Estimated by a model fitted to DFT

ML-predicted r2SCAN run on 3C-SiC, vacancy-mediated Ni_Si (V_Si partner) carrying total charge -2 finished: rate-limiting migration barrier = 3.74 eV
ML-estimated r2SCAN run on rhombohedral YOF, Ta_Y bound to a nearest-neighbour Y vacancy in the -1 charge state finished: migration enthalpy = 3.45 eV
ML-estimated r2SCAN run on CdTe (F-43m), C(i), q = 0, zinc-blende finished: migration barrier = 0.77 eV
ML-predicted r2SCAN run on bixbyite Sc2O3, B(i)^-1 finished: migration energy = 2.09 eV
surrogate r2SCAN run on ZrN, vacancy-assisted Cr on N sites (with V_N), rock-salt finished: energy barrier for diffusion (excluding formation) = 3.77 eV
surrogate r2SCAN run on LiTaO3 (R3c), sulfur migration by the interstitial mechanism, rhombohedral, charge 0 finished: kinetic barrier to long-range diffusion = 0.72 eV
ML-estimated HSE06 run on Al2O3 (R-3c), interstitial Ni diffusion, corundum, charge +1 finished: migration barrier = 1.99 eV
ML-r2SCAN run on rock-salt TiC, vacancy-assisted Re on C sites (with V_C) finished: long-range migration barrier = 4.43 eV
estimated HSE06 run on rutile GeO2, Cr interstitial [+2] finished: diffusion barrier = 1.03 eV
surrogate r2SCAN run on Y3Al5O12 (Ia-3d), Mo_i^0, garnet finished: migration enthalpy = 1.14 eV
ML-estimated r2SCAN run on BeO (P63mc), vacancy-mediated Fe diffusion, wurtzite, on Be's site, paired with a vacancy of Be, charge -2 finished: hopping barrier for long-range diffusion = 2.07 eV
ML-estimated r2SCAN run on TiO2 (I41/amd), copper migration by the interstitial mechanism, anatase, charge +3 finished: migration energy = 0.97 eV